Estimates for ideal, clean interfaces

Q: What does surrogate r2SCAN+rVV10 give for Pnma SrRuO3(010) on Pnma NaMgF3(010) (remark: this method failed a lab check: work of separation)?
A: The work of separation (WoS) is 1.86 J/m2.

Q: What does surrogate r2SCAN+rVV10 give for a hexagonal TiB2(10-11)/cubic ZnGa2O4(110) stack (remark: this method failed a lab check: work of separation)?
A: The work of separation (WoS) is 1.89 J/m2.

Task: estimate the surrogate r2SCAN+rVV10 result for a cubic Ir(110)/monoclinic SrGa4O7(110) stack (remark: this method failed a lab check: work of separation).
Answer: work of separation (WoS) 1.9 J/m2

Q: What does surrogate r2SCAN+rVV10 give for a cubic GaAs(100)/cubic AlP(111)A stack?
A: The work of separation (WoS) is 1.2 J/m2.